Calculated results with some random noise added

approximate HSE06 gives Ge on Al's site next to a vacancy of O in α-Al2O3 (remark: Ge_Al–v_O can rearrange into a lower defect) a thermodynamic charge transition level (0/-1) from the valence band of 5.73 eV.
approximate HSE06 gives the nearest-neighbour configuration of Mn at a site normally held by Ga and a single C atom replacing Ga in wurtzite GaN a transition level above valence band (+2/+1) of 1.06 eV.
approximate HSE06 predicts that the P-on-C substitution adjacent to the O_C substitutional defect in 4H-SiC (P63mc) has a transition level above valence band (+3/+1) of 1.23 eV.
approximate HSE06 predicts that the Re-on-Mo substitution as a nearest neighbour of the Se-on-S substitution in bulk 2H-MoS2 has a transition level above valence band (0/-1) of 1.52 eV.
approximate HSE06 gives a C atom occupying an O site paired with N in place of one O atom in alpha-quartz SiO2 (remark: C_O–N_O(+3) may not be converged; the host may rearrange around C_O–N_O(+3)) a +3/+1 ionization level above the VBM of 0.73 eV.
approximate HSE06 predicts that substitutional Ti on the Zr site next to La occupying one Zr site in monoclinic ZrO2 (P21/c) has a 0/-1 thermodynamic level (from VBM) of 1.7 eV.
approximate HSE06 predicts that Al on C's site next to interstitial C in cubic diamond (C) (remark: the host may rearrange around Al_C–C_i(-3)) has a -2/-3 thermodynamic level (from VBM) of 4.99 eV.
approximate HSE06 gives a single C atom replacing Si adjacent to an empty Si lattice site in SiGe, ordered as zinc blende (the real alloy is random) (remark: C_Si–v_Si(0) can rearrange into a lower defect; C_Si–v_Si can rearrange into a lower defect) a location of ε(0/-1) above the valence band edge of 0.42 eV.